Machine-learning estimates, not calculations

crystal; theory; remark; result
monoclinic TiO(201)/cubic LaS(100) interface; ML-predicted r²SCAN+rVV10; -; ideal work of separation (W_sep) 1.6 J m-2
Tl(0001) on TaN-ended TaN(0001) (ε-TaN structure); ML-predicted r²SCAN+rVV10; this method has passed no lab check, and failed one on pairs that react; separation work 1.16 J m-2